{"compound": "Ag6CaF8", "space_group": "R-3", "method": "ML-r²SCAN", "vibrational Helmholtz free energy at 50 K [meV/atom]": 29.2}
{"compound": "P-3m1 Ag2F(01-11) on Fm-3m PbSe(100)", "method": "ML-r²SCAN+rVV10", "interface dipole Δ [eV]": 0.56}
{"compound": "cubic Ba3Li7SbPd3Se5", "space_group": "#198", "method": "ML-r²SCAN", "upper limit of the phonon spectrum [cm^-1]": 395}
{"compound": "trigonal BaMnSnF6", "space_group": "#143", "method": "ML-r²SCAN+U and HSE06", "maximum effective transverse piezoelectric coefficient e_31,f [C/m²]": 1.14}
{"compound": "layered perovskite Sr2IrO4", "method": "ML-r²SCAN", "magnon bandwidth [meV]": 539}
{"compound": "tetragonal TaNiRhCu", "space_group": "#119", "method": "ML-r²SCAN", "N(E_F) including spin-orbit coupling [per eV per atom]": 0.420}
{"compound": "tetragonal HfPt6In", "space_group": "#123", "method": "ML-r²SCAN", "second-order elastic constant C33 [GPa]": 312}
{"compound": "hexagonal CsGeAs", "space_group": "#186", "method": "ML-r²SCAN+rVV10 shifted to the HSE06 gap", "direct-transition absorption onset at α = 10 × 10⁴ cm⁻¹ [eV]": 1.84}